Task: estimate the ML-r2SCAN result for MnCo2Ni8 (C2/m).
Answer: solar energy absorption of an opaque layer 30.6 %

Q: What does ML-r2SCAN give for Mn5Ge3B (P63/mcm)?
A: The imaginary permittivity ε″ at 633 nm is 21.2.

Task: estimate the ML-r2SCAN shifted to the HSE06 gap with spin–orbit coupling result for BiScSe3 (R3c).
Answer: index of refraction at 589 nm for light polarized perpendicular to the c-axis 4.33

Task: estimate the ML-r2SCAN result for V4Ir5Ga (P4/mmm).
Answer: T_vis of a 10 nm film 12.2 %